Approximate values: calculated results with some random noise added.

Our approximate HSE06 estimate of the binding energy (> 0 is attractive) for Fermi energy at the valence band edge for Ga on Ge's site next to a vacancy of O in rutile GeO2 (P42/mnm) is about 0.94 eV.
According to approximate r2SCAN (Ansatz, relaxing), the average segregation energy per defect for a Σ3(111) CSL boundary in Cu hosting silicon in interstitial void no. 1 equals about 0.27 eV.
For a F-for-O substitution neighboring a La-for-Hf substitution in hafnon (HfSiO4) (remark: the host may rearrange around F_O–La_Hf(-2)), approximate HSE06 gives the metastable (2-/-) level's depth below the conduction band minimum as 2.58 eV.
For a system consisting of P4/nmm Ba2OTe(001) on Cmcm CaPtO3(110), the approximate r2SCAN+rVV10 with HSE06 band edges ΔE_c (Ba2OTe relative to CaPtO3) is 0.4 eV.
According to approximate HSE06+SOC, the ΔΦ_Bn for Ga for Si in plane 4 (site 1, with 2 Ge and 2 Si as neighbours) at a contact of amorphous Ti0.50(Si,Ge)0.50 on Si0.5Ge0.5, sample 1 equals 1.0 eV.
According to approximate r²SCAN, the ideal work of separation with unrelaxed surfaces for CoSi on an a-ZrO2 substrate (remark: a learned potential made the glass) equals about 1.4 J/m².
Going by approximate r2SCAN+rVV10 with HSE06 band edges, the ΔE_v (InP relative to Cu3TaTe4) for F-43m InP(110) on P-43m Cu3TaTe4(110) should be -0.91 eV.
Within the approximate r²SCAN approximation, the (0/+) level relative to the valence band maximum for a Ta-for-Hf substitution in monoclinic HfZrO4 (Pc, compositionally ordered alloy) takes the value 4.11 eV.
Approximate HSE06 puts the interface segregation energy with respect to a bulk-like site in GaP for Na_i at the GaP/Si(001) heterointerface (areal density 1.69 × 10¹⁴ cm⁻²) at -0.3 eV.
For interstitial Ni diffusion in ZnO (charge state +2, unpaired electrons: 2), we find the approximate HSE06 migration energy in the (0 0 1) plane to be 1.35 eV.
Checked the approximate r2SCAN+rVV10 with HSE06 band edges ΔE_v (BiF3 relative to SrIn2P2) for BiF3(101) deposited on SrIn2P2(0001) and got -4.52 eV.
Question: For P63/mmc MoSe2(0001) on I4/mmm Sm2O2Te(101) (remark: 4f levels left out), what is the ΔE_v (MoSe2 relative to Sm2O2Te) in approximate r2SCAN+rVV10 with HSE06 band edges? Answer: -1.11 eV.
The approximate HSE06 (0/2+) level's depth below the conduction band minimum for Hf on Y's site next to Si on Y's site in cubic Y2O3 (Ia-3) is 1.6 eV.
We consider a Hf-for-Zr substitution neighboring a Sc-for-Zr substitution in m-ZrO2, for which the approximate PBE0 (-/0) level relative to the valence band maximum is about 0.25 eV.
